SrBi2O4 (P-1), Pb incorporated on the Bi sublattice by ML-r2SCAN+rVV10 with HSE06 band edges (remark: further charges may be stable) -> transition level above valence band (0/-1) 1.15 eV
Mg2TeSe (P-4m2), Li incorporated on the Mg sublattice by ML-DD-RSH-CAM (remark: further charges may be stable) -> transition level above valence band (0/-1) 0.94 eV
Pb2Ti3O8 (C2/m), Co incorporated on the Ti sublattice by ML-r2SCAN+rVV10 with HSE06 band edges (remark: further charges may be stable) -> transition level above valence band (0/-1) 0.57 eV
Ni3SiO5 (I4/mcm), Zn incorporated on the Si sublattice by ML-r2SCAN with HSE06 band edges (remark: further charges may be stable) -> transition level above valence band (0/-1) 0.81 eV
Ag2AlGaTe4 (I-4), Zn incorporated on the Ga sublattice by ML-HSE06 (remark: further charges may be stable) -> transition level above valence band (0/-1) 0.02 eV
hafnium oxide (P21/c), Nb incorporated on the Hf sublattice by ML-r²SCAN (remark: further charges may be stable) -> transition level above valence band (0/-1) 4.29 eV
yttrium niobate (I41/amd), Nb-on-Y antisite defect by ML-HSE06 (remark: further charges may be stable) -> transition level above valence band (0/-1) 5.28 eV
BaCa5Te6 (C2/m), Cs incorporated on the Ba sublattice by ML-HSE06 (remark: further charges may be stable) -> transition level above valence band (0/-1) 0.09 eV